Surrogate-model predictions for possibly hypothetical materials (not calculations).

The (20-21) facet of Mn2Ga5 in P63/mmc was studied in ML-r2SCAN meta-GGA, where its specific surface energy equals 1.02 J m⁻².
The (021) facet of NaAgXeO2 in P-1 was studied in ML-r2SCAN meta-GGA, where its specific surface energy equals 0.24 J m⁻².